Estimated by a model fitted to DFT

Crystal  Space group  Case  Method  Pairing energy ((Ni_C–V_Si)^2+ from Ni_C^2+ + V_Si^0, isolated defects minus complex) [eV]
3C-carborundum  F-43m, no. 216  pair made of a silicon-site vacancy and a nickel-on-carbon substitution (VSi–NiC)  ML-predicted HSE06  5